Learned estimates of DFT results for known or invented materials.

Task: estimate the ML-r²SCAN+rVV10 with HSE06 band edges result for I4/mmm Pt2Si(101)/F-43m CdSe(110) (remark: this method failed a lab check).
Answer: E_c − E_F at the interface 0.2 eV

Task: estimate the ML-r²SCAN+U result for Sc4VCr2Cu4O12 (Pm, no. 6).
Answer: hole effective mass 9 m0